Properties predicted by machine learning for known or invented materials (not calculations):

At the ML-r2SCAN+rVV10 level, triclinic C2H6N2O (P-1) shows a minimum lattice thermal conductivity of 1.2 W/(m·K).

According to ML-r²SCAN, Sn2PdAl (P4/mmm) (remark: probably metallic, and in good metals electrons carry most of the heat) has a minimum lattice thermal conductivity of 0.50 W/(m·K).

At the ML-r²SCAN level, triclinic ZnCrGe2Ir2 (P1) (remark: probably metallic, and in good metals electrons carry most of the heat) shows a minimum lattice thermal conductivity of 0.8 W/(m·K).

At the ML-r²SCAN level, rhombohedral Mg2RhAl3 (R-3m) (remark: probably metallic, and in good metals electrons carry most of the heat) shows a minimum lattice thermal conductivity of 1.3 W/(m·K).

According to ML-r²SCAN, cubic Ti6RhTa (Pm-3) (remark: probably metallic, and in good metals electrons carry most of the heat) has a minimum lattice thermal conductivity of 0.77 W/(m·K).

At the ML-r²SCAN level, tetragonal SiHfNi2 (P4/mmm) (remark: probably metallic, and in good metals electrons carry most of the heat) shows a minimum lattice thermal conductivity of 1.1 W/(m·K).

At the ML-r²SCAN level, monoclinic Ga3Cu6S4N3O2 (C2) shows a minimum lattice thermal conductivity of 1.0 W/(m·K).

According to ML-r²SCAN, tetragonal Sc5Si2Sb (I4/mcm) (remark: probably metallic, and in good metals electrons carry most of the heat) has a minimum lattice thermal conductivity of 1.0 W/(m·K).

At the ML-r²SCAN level, monoclinic Ca4Ni2CoC5 (C2/m) (remark: probably metallic, and in good metals electrons carry most of the heat) shows a minimum lattice thermal conductivity of 1.1 W/(m·K).

According to ML-r²SCAN, cubic Re2CrRu2 (Ia-3d) (remark: probably metallic, and in good metals electrons carry most of the heat) has a minimum lattice thermal conductivity of 1.1 W/(m·K).

According to ML-r2SCAN+rVV10, triclinic C20H22N4O6 (P-1) has a minimum lattice thermal conductivity of 1.1 W/(m·K).

According to ML-r²SCAN, tetragonal Ga2Au3Cr (P4/mmm) (remark: probably metallic, and in good metals electrons carry most of the heat) has a minimum lattice thermal conductivity of 0.48 W/(m·K).

According to ML-r²SCAN, cubic Bi12AlO20 (I23) (remark: probably metallic, and in good metals electrons carry most of the heat) has a minimum lattice thermal conductivity of 0.63 W/(m·K).

At the ML-r2SCAN+rVV10 level, CsYCdTe3 (Cmcm) shows a minimum lattice thermal conductivity of 0.30 W/(m·K).

According to ML-r²SCAN, monoclinic Hf3V5Fe6AgSn5 (C2/m) (remark: probably metallic, and in good metals electrons carry most of the heat) has a minimum lattice thermal conductivity of 0.8 W/(m·K).

At the ML-r²SCAN level, GdH2P3O10 (P21/c) shows a minimum lattice thermal conductivity of 1.2 W/(m·K).